Machine-learning estimates (not first-principles results).

| Formula | Space group | Method | Compression modulus [GPa] |
|---|---|---|---|
| Pa2CdO6 | R-3 | ML-r2SCAN+rVV10 | 140 |
| Rb4Al6Zn3Sn2GeOs4 | P2 | ML-DFT-r2SCAN | 37.9 |
| Mg2S2Cl3 | P4bm | ML-DFT-r2SCAN | 21.0 |
| CdEr2Ge2 | P4/mbm | ML-DFT-r2SCAN | 84 |